Surrogate-model predictions

N on Si's site next to interstitial vanadium (V, which isn't a vacancy) in zinc-blende SiGe [F-43m] (an ordered alloy) was studied in estimated HSE06, where its pair binding energy (positive means attraction) for neutral defects equals 1.83 eV.
Be on Zn's site next to interstitial O in zinc-blende ZnSe [F-43m] was studied in estimated HSE06, where its fixed-charge binding energy for Be_Zn(0) + O_i(+1) → Be_Zn–O_i(+1) equals 0.35 eV.